Surrogate-model predictions

ML-r²SCAN+rVV10 gives cubic YZn (110) deposited on cubic PrB₆ (111) a separation work of 2.2 J/m^2.

ML-r²SCAN+rVV10 gives cubic TbMg (110) deposited on cubic Rh (110) a separation work of 4.52 J/m^2.

ML-r²SCAN+rVV10 predicts that hexagonal Re (101̄0) deposited on orthorhombic Ca₂Ge (100) (remark: this method failed a lab check: work of separation) has a separation work of 1.86 J/m^2.

ML-r²SCAN+rVV10 gives tetragonal TaAs (001) deposited on cubic TmN (100) (remark: this method failed a lab check: work of separation) a separation work of 4.6 J/m^2.

ML-r²SCAN+rVV10 gives orthorhombic Cu₂MgSiSe₄ (010) deposited on orthorhombic YCuS₂ (001) a separation work of 0.44 J/m^2.

ML-r²SCAN+rVV10 gives trigonal Ti₆O (101̄0) deposited on trigonal CaSb₂O₆ (112̄0) (remark: this method failed a lab check: work of separation) a separation work of 5.27 J/m^2.

ML-r²SCAN+rVV10 predicts that cubic Al (111) deposited on orthorhombic YSi (001) has a separation work of 1.71 J/m^2.

ML-r²SCAN+rVV10 predicts that cubic PdAs₂ (111) deposited on orthorhombic SrCaGe (001) (remark: this method failed a lab check: work of separation) has a separation work of 1.77 J/m^2.

ML-r²SCAN+rVV10 gives Hf (0001)/Zr-terminated ZrB₂ (0001) (remark: this method has passed no lab check, and failed one on pairs that react) an ideal work of separation (W_sep) of 3.91 J/m^2.

ML-r²SCAN+rVV10 gives orthorhombic CoB (110) deposited on orthorhombic PdSe₂ (001) (remark: this method failed a lab check: work of separation) a separation work of 1.57 J/m^2.

ML-r²SCAN+rVV10 predicts that Fm-3m Co(111) on Im-3m K(100) has a separation work of 1.15 J/m^2.

ML-r²SCAN+rVV10 predicts that Ir (111)/MgTiO₃ (101̄4) (remark: this method failed a lab check: a work of adhesion's change between two substrates) has an ideal work of separation (W_sep) of 1.24 J/m^2.

ML-r²SCAN+rVV10 predicts that hexagonal TaSi₂ (0001) deposited on trigonal SrMg₂N₂ (0001) (remark: this method failed a lab check: work of separation) has a separation work of 1.74 J/m^2.

ML-r²SCAN+rVV10 predicts that hexagonal PdTe (101̄0) deposited on cubic SrCl₂ (110) (remark: this method failed a lab check: work of separation) has a separation work of 0.29 J/m^2.

ML-r²SCAN+rVV10 predicts that orthorhombic Zn₂SnO₄ (101) [spinel (111)] deposited on cubic HfO₂ (111) has a separation work of 0.89 J/m^2.

ML-r²SCAN+rVV10 gives orthorhombic SrBi₂Ta₂O₉ (100) deposited on cubic MgSe (100) a separation work of 1.33 J/m^2.

ML-r²SCAN+rVV10 predicts that cubic Ti₂C (100) deposited on cubic VTc (110) has a separation work of 4.19 J/m^2.

ML-r²SCAN+rVV10 predicts that I4/mcm Pt3Ge(112) on Fm-3m ScSe(100) has a separation work of 2.43 J/m^2.

ML-r²SCAN+rVV10 gives hexagonal ZnS (0001)B deposited on trigonal Ge₂Sb₂Te₅ (0001) a separation work of 0.26 J/m^2.

ML-r²SCAN+rVV10 gives tetragonal CoPt (001) deposited on hexagonal Ru (0001) a separation work of 4.88 J/m^2.

ML-r²SCAN+rVV10 gives I41/amd TbVO4(110) on P-3m1 Mg3Nb6O11(0001) a separation work of 1.57 J/m^2.

ML-r²SCAN+rVV10 predicts that I4/mmm HfH2(101) on P21/c NdSe2(100) (remark: this method failed a lab check: work of separation) has a separation work of 1.23 J/m^2.

ML-r²SCAN+rVV10 gives tetragonal Sn (100) deposited on orthorhombic ZrGe₂ (010) a separation work of 1.65 J/m^2.

ML-r²SCAN+rVV10 gives rhombohedral KBiS₂ (101̄4) deposited on orthorhombic ThS₂ (100) a separation work of 0.41 J/m^2.

ML-r²SCAN+rVV10 gives Fe (110)/WSi₂ (101) (remark: this method has passed no lab check, and failed one on pairs that react) an ideal work of separation (W_sep) of 4.29 J/m^2.

ML-r²SCAN+rVV10 gives cubic Lu₂Sn₂O₇ (110) deposited on orthorhombic BaZnF₄ (010) a separation work of 0.81 J/m^2.

ML-r²SCAN+rVV10 predicts that Pnma Pd3B(001) on I41/amd YSi2(001) has a separation work of 3.2 J/m^2.

ML-r²SCAN+rVV10 predicts that C2/c SnNb2O6(100) on P63/mmc MoSe2(0001) has a separation work of 0.24 J/m^2.

ML-r²SCAN+rVV10 predicts that La (001)/MgCO₃ (101̄4) (remark: this method failed a lab check: a work of adhesion's change between two substrates) has an ideal work of separation (W_sep) of 0.61 J/m^2.

ML-r²SCAN+rVV10 gives cubic Na₂O (111) deposited on cubic AlP (111)A a separation work of 1.77 J/m^2.

ML-r²SCAN+rVV10 predicts that Ni (001)/Ta₂Si (101) (remark: this method has passed no lab check, and failed one on pairs that react) has an ideal work of separation (W_sep) of 4.86 J/m^2.

ML-r²SCAN+rVV10 predicts that tetragonal Ba₂Nb₅O₉ (001) deposited on cubic ZnRh₂O₄ (100) (remark: this method failed a lab check: work of separation) has a separation work of 3.16 J/m^2.